These calculated values have been blurred a little, so none is exact

| compound | symmetry | system | method | remark | result |
|---|---|---|---|---|---|
| h-boron nitride | - | complex of Si on the B site and a B-on-N antisite | approximate HSE06 hybrid DFT | B_N–Si_B(-3) may not be converged | transition level above valence band (-1/-3) 5.42 eV |
| bixbyite indium oxide | - | complex of Mo on the In site and Al on the In site | approximate HSE06 hybrid DFT | - | binding energy (positive if they attract) (Al_In(0) + Mo_In(+3) → Al_In–Mo_In(+3)) -0.12 eV |
| C-type yttrium oxide | - | complex of the H interstitial and F on the O site | approximate HSE06 hybrid DFT | - | transition level below conduction band (-1/-2) -0.21 eV |
| wurtzite aluminum nitride | P6_3mc | complex of the Al vacancy and B on the Al site | approximate HSE06 hybrid DFT | B_Al–v_Al(+3) can rearrange into a lower defect; the host may rearrange around B_Al–v_Al(+3); B_Al–v_Al can rearrange into a lower defect; v_Al can rearrange into a lower defect | binding energy (positive if they attract) (B_Al(+1) + v_Al(+1) + h⁺ → B_Al–v_Al(+3)) 0.62 eV |
| alpha-Al2O3 | R-3c | Mg on Al's site next to a vacancy of O | approximate HSE06 hybrid DFT | - | binding energy (positive if they attract) (Mg_Al(-1) + v_O(+2) → Mg_Al–v_O(+1)) 1.19 eV |
| carbon (C) | Fd-3m | complex of P on a lattice site and Mg on a lattice site | approximate HSE06 hybrid DFT | - | binding energy (positive if they attract) (Mg_C(0) + P_C(+1) → Mg_C–P_C(+1)) 1.37 eV |
| B4 zinc oxide | - | complex of the O vacancy and Ga on the Zn site | approximate HSE06 hybrid DFT | - | binding energy (positive if they attract) (Ga_Zn(+1) + v_O(+2) → Ga_Zn–v_O(+3)) -1.28 eV |
| monoclinic ZrO2 | P21/c | C on O's site next to N on O's site | approximate HSE06 hybrid DFT | C_O(+6) may not be converged; a level of C_O–N_O may be missing | binding energy (positive if they attract) (C_O(+6) + N_O(-1) → C_O–N_O(+5)) 2.75 eV |
| lanthanum oxide (La2O3) | P-3m1 | diffusion of the F_O-V_O complex, hexagonal, charge state +1 | approximate HSE06 hybrid DFT | At the highest saddle the closed shell isn't the lowest electronic state; In r2SCAN a state with 2 unpaired electrons is lower at the lowest form or the saddle, and no path was calculated in it | migration barrier (within the (0 0 1) plane) 1.45 eV |
| monoclinic hafnium oxide | - | complex of Zr on the Hf site and Lu on the Hf site | approximate HSE06 hybrid DFT | - | transition level above valence band (0/-1) 0.72 eV |
| alpha-quartz SiO2 | P3221 | C on O's site next to Ge on Si's site | approximate HSE06 hybrid DFT | C_O–Ge_Si can rearrange into a lower defect | transition level below conduction band (-1/-2) 2.34 eV |
| 4H-silicon carbide | - | complex of Ga on the Si site and Be on the Si site | approximate HSE06 hybrid DFT | - | transition level above valence band (0/-1) 0.11 eV |